crystal; space group; method; result
intermetallic Y3In; P63/mmc, #194; ML-r²SCAN; plasma frequency along the direction where it is highest 2.62 eV
Sc2O2ICl; Pmm2; ML-r2SCAN+rVV10 shifted to the HSE06 gap; maximum theoretical PV efficiency for a 0.5-micrometer-thick absorber (direct absorption only) 0.2 %